Surrogate-model predictions

surrogate HSE06 run on 4H-silicon carbide, Mn(i)-F(C) (remark: shallow levels aren't counted) finished: (+/2+) level relative to the valence band maximum = 1.49 eV